Estimated by a model fitted to DFT

[surrogate r2SCAN+rVV10] CsH (100) covered by Cu₃Sn (021) (remark: this method failed a lab check: work of separation): ideal work of separation (W_sep) = 0.8 J m-2
[surrogate r2SCAN+rVV10] FeP₂ (010) covered by Zr₂Si (001) (remark: this method failed a lab check: work of separation): ideal work of separation (W_sep) = 3.5 J m-2
[surrogate r2SCAN+rVV10] ZnWO₄ (110) covered by SiTe₂ (0001) (remark: this method failed a lab check: work of separation): ideal work of separation (W_sep) = 0.4 J m-2
[surrogate r2SCAN+rVV10] Ca₃AsN (110) covered by Cu (111) (remark: this method failed a lab check: work of separation): ideal work of separation (W_sep) = 1.3 J m-2
[surrogate r2SCAN+rVV10] I4/mmm HfH2(101) on P63/m Nb3S4(11-20): ideal work of separation (W_sep) = 1.4 J m-2
[surrogate r2SCAN+rVV10] RuAl (110) covered by tetragonal YSi₂ (103): ideal work of separation (W_sep) = 3.3 J m-2
[surrogate r2SCAN+rVV10] cubic GeTe (111) covered by Y₅Ge₃ (0001) (remark: this method failed a lab check: work of separation): ideal work of separation (W_sep) = 2.3 J m-2
[surrogate r2SCAN+rVV10] Pm-3n Nb3Au(111) on Pmn21 Cu3PSe4(010) (remark: this method failed a lab check: work of separation): ideal work of separation (W_sep) = 3.2 J m-2
[surrogate r2SCAN+rVV10] CaWO₄ (001) covered by Nb₅B₆ (010) (remark: this method failed a lab check: work of separation): ideal work of separation (W_sep) = 1.8 J m-2
[surrogate r2SCAN+rVV10] In (101) deposited on NbO (110) (niobium monoxide type) (remark: this method has passed no lab check, and failed one on pairs that react): separation work = 2.2 J m-2
[surrogate r2SCAN+rVV10] I4/mmm Sr4P2O(101) on I-42m Cu2CdSnTe4(001): ideal work of separation (W_sep) = 1 J m-2
[surrogate r2SCAN+rVV10] Cu (100) covered by TmAu (111): ideal work of separation (W_sep) = 2.7 J m-2
[surrogate r2SCAN+rVV10] Fm-3m Au(111) on Pnma Sr3GeO(100) (remark: this method failed a lab check: work of separation): ideal work of separation (W_sep) = 1.6 J m-2
[surrogate r2SCAN+rVV10] CoCr₂O₄ (100) covered by Ti₃AlN (110) (remark: this method failed a lab check: work of separation): ideal work of separation (W_sep) = 4.2 J m-2
[surrogate r2SCAN+rVV10] LiBr (100) covered by ZrRh₃ (100) (remark: this method failed a lab check: work of separation): ideal work of separation (W_sep) = 0.9 J m-2
[surrogate r2SCAN+rVV10] C2/m CoGe(001) on Fd-3m Ge(111) (remark: this method failed a lab check: work of separation): ideal work of separation (W_sep) = 2.8 J m-2